ML-r2SCAN+U predicts that NiTiTeO₆ (space group #163) has a mh* (ab plane) of 6.2 m_e.
ML-r2SCAN meta-GGA predicts that Rb₉Eu₃Ta₄V₂O₂₄ (space group #164) has a mh* (ab plane) of 7.6 m_e.
ML-r2SCAN meta-GGA predicts that yttrium indium oxide (YInO₃) (space group #194) has a mh* (ab plane) of 2.57 m_e.
ML-r2SCAN meta-GGA predicts that GdIn(BO₃)₂ (space group #148) has a mh* (ab plane) of 1.75 m_e.
ML-r2SCAN+rVV10 predicts that HfP₂O₆F₂ (space group #164) has a mh* (ab plane) of 1.50 m_e.
ML-r2SCAN meta-GGA gives LaY(AsO4)2 (space group I-4m2) a mh* (ab plane) of 2.92 m_e.
ML-r2SCAN+rVV10 gives La₃MnAlSe₇ (space group #173) a mh* (ab plane) of 2.73 m_e.
ML-r2SCAN+rVV10 gives K₄Re₂OF₁₀ (space group #139) a mh* (ab plane) of 13.7 m_e.
ML-r2SCAN meta-GGA gives RbNa(BH4)2 (space group R-3m) a mh* (ab plane) of 3.8 m_e.
ML-r2SCAN meta-GGA predicts that germanium carbide (GeC) (space group #156) has a mh* (ab plane) of 0.78 m_e.
ML-r2SCAN+rVV10 predicts that Sr₃GeO (space group #140) has a mh* (ab plane) of 0.252 m_e.
ML-r2SCAN+rVV10 gives CsBi₄O₆Cl (space group #191) a mh* (ab plane) of 1.26 m_e.
ML-r2SCAN meta-GGA predicts that BaPdF6 (space group R-3) has a mh* (ab plane) of 7.0 m_e.
ML-r2SCAN+rVV10 predicts that KHgRhCl₆ (space group #149) has a mh* (ab plane) of 6.7 m_e.
ML-r2SCAN meta-GGA gives BaMn(SO₄)₂ (space group #148) a mh* (ab plane) of 5.6 m_e.
ML-r2SCAN meta-GGA gives Ba2(CN2)F2 (space group P-3m1) a mh* (ab plane) of 6.9 m_e.
ML-r2SCAN+rVV10 gives Ag₂BiAlTe₄ (space group #82) a mh* (ab plane) of 0.75 m_e.
ML-r2SCAN+rVV10 gives AuInS₂ (space group #84) a mh* (ab plane) of 1.36 m_e.
ML-r2SCAN meta-GGA predicts that CdCo₄VS₈ (space group #160) has a mh* (ab plane) of 4.9 m_e.
ML-r2SCAN meta-GGA predicts that CaAs₄O₁₁ (space group #182) has a mh* (ab plane) of 7.9 m_e.
ML-r2SCAN meta-GGA gives K₂Ti(OH)₆ (space group #148) a mh* (ab plane) of 8.2 m_e.
ML-r2SCAN meta-GGA predicts that NaAg₂AlF₆ (space group #166) has a mh* (ab plane) of 11.2 m_e.
ML-r2SCAN+rVV10 predicts that Na₈OI₃F₃ (space group #166) has a mh* (ab plane) of 3.8 m_e.
ML-r2SCAN+rVV10 gives Sn2TeCl2 (space group R-3m) a mh* (ab plane) of 0.47 m_e.